lindbergite (MnC2O4·2H2O) was studied in ML-r²SCAN+U+rVV10 (remark: without LO-TO splitting), where its highest phonon wavenumber at q = 0 (without LO–TO splitting) equals 3519 cm^-1.
Within ML-r2SCAN, tetragonal Au2SrSi2 (P4/nmm) is found to have an estimated bandgap energy of 0.00 eV.
Within ML-r²SCAN+rVV10, amorphous boron yttrium oxynitride (Y/(B+Y) = 0.49, N/(N+O) = 0.22) (remark: a learned potential made the glass) is found to have a mass per unit volume of 4.04 g/cm3.
a Ta2B/AlP(001) Schottky contact was studied in ML-r2SCAN, where its interface energy E_int equals 1.36 J m⁻².
Within ML-r2SCAN, Fe52Y21Co17Ga10 amorphous alloy (remark: a learned potential made the glass; the modulus is about 15% above a fully relaxed glass's) is found to have a modulus of elasticity of 87 GPa.
Mn3Ni (Cmcm) was studied in ML-r2SCAN, where its B0 equals 107 GPa.
monoclinic Be4GeBi2Se4S5 (C2/c) was studied in ML-HSE06+D3, where its estimated bandgap energy equals 2.03 eV.
the Fm-3m LiCl(100)/C2/c Nb2O5(100) interface was studied in ML-r²SCAN+rVV10 with HSE06 band edges, where its Ev(film) - Ev(substrate) equals 0.69 eV.